Source of all values: a machine-learned model estimating the named method's output, not calculations or measurements. Some random noise has been added.

Within surrogate r²SCAN, the best-site segregation energy for a-Ta0.8Zr0.2O2.4 on SiGe3(001) with the Ti interstitial at the interface (remark: an idealized interface; a learned potential made the glass) comes to -2.9 eV.
Method: surrogate HSE06; property: binding energy for neutral defects (positive = bound); structure: a defect pair of an Al substitutional on Ge and a Be substitutional on Si in zinc blende Si₀.₅Ge₀.₅ (ordered alloy); value: 0.1 eV.
Surrogate r²SCAN | the Rh(001)-on-anti-rutile-structured Ti2N(111) interface carrying a sheet density of 2.3e14 P atoms per cm² (remark: not checked against measurements) | relaxed separation work | about 3.41 J m-2
[surrogate r²SCAN] The segregation energy (energy change on moving the dopant from inside the semiconductor to its most stable interface site) for one Ti atom in an interstitial position at the interface of Si(001) with an overlayer of YGa6 (remark: an idealized interface) is about -1.03 eV.
[surrogate HSE06] The binding energy of the complex (energy cost of separating the pair) for neutral pair from neutral constituents for the arsenic–magnesium complex (As_Ge–Mg_Ge) in α-Ge is about 2.1 eV.
This section concerns a single Cr interstitial at the buried interface of Yb-covered Si(111) (remark: an idealized interface), whose segregation energy per dopant atom in surrogate r²SCAN is -1.1 eV.
The interface segregation energy for the Zr interstitial at the interface between ZrPt3 and SiGe(110) (remark: an idealized interface), according to surrogate r²SCAN, is -2.0 eV.
Evaluating the dopant segregation energy (positive if the dopant prefers the semiconductor interior to every interface site) for Sn occupying one Si site at the interface of Ni3Sb on Si(001) (remark: an idealized interface) with surrogate r²SCAN gives -0.3 eV.
We report the surrogate r²SCAN best-site segregation energy (interface minus semiconductor interior) for an interstitial C atom where a-SiO1.22N0.52 meets SiGe(001) (remark: an idealized interface; a learned potential made the glass) as about -1.5 eV.
Within the surrogate r²SCAN+rVV10 approximation, the film-substrate work of separation (including relaxation, with the impurity remaining on the surface where it is more stable) for a film of Nb(110) on Ta-terminated TaN(0001) (tungsten carbide type) with an amount of H equivalent to 1 ML at the interface (remark: this method has passed no lab check, and failed one on pairs that react) takes the value 2.9 J m-2.
Here the interstitial-to-cluster binding energy for Na at an interstitial site added to the vacancy-dopant cluster SiV in germanium (remark: all defects neutral) is given by surrogate HSE06 as 1.6 eV.
